Estimated by a model fitted to DFT

corundum (aluminum oxide), tungsten substitutional on aluminum adjacent to a copper substitutional on aluminum | ML-HSE06 hybrid DFT | pair binding energy (isolated defects minus complex) for (Cu(Al)–W(Al))^{+} from Cu(Al)^{-} + W(Al)^{2+}: 1.72 eV
hafnia in Pca21, tungsten substitutional on hafnium adjacent to a rhenium substitutional on hafnium | ML-predicted HSE06 hybrid DFT | pair binding energy (isolated defects minus complex) for (Re(Hf)–W(Hf))^{2+} from Re(Hf)^{+} + W(Hf)^{+}: 0.07 eV